Surrogate-model predictions for known or invented materials (not simulated directly).

Q: What does ML-r²SCAN+rVV10 give for amorphous Ge23Se37Te40 (remark: a learned potential made the glass)?
A: The density (d) is 4.84 g cm⁻³.

Q: What does ML-r²SCAN+rVV10 give for amorphous 55ZrO2–25HfO2–20TiO2 (mol%) (remark: a learned potential made the glass)?
A: The density (d) is 6.26 g cm⁻³.